Surrogate-model predictions for possibly hypothetical materials (not calculations):

K6OBr2I2 (C2/m)
functional: ML-r2SCAN+rVV10
predicted bandgap energy: 2.01 eV

Ag8Ho7MoF32 (C2/m)
functional: ML-r2SCAN0
remark: 4f levels left out
predicted bandgap energy: 4.32 eV